Calculated results with some random noise added

Compound & Case & Functional & Remark & Binding energy (positive if they attract) (between neutral defects) [eV] \\
\hline
monoclinic hafnium oxide & La_Hf-F_i & approximate HSE06 & the host may rearrange around La_Hf–F_i(0); the host may rearrange around F_i(0); F_i can rearrange into a lower defect & 2.44 \\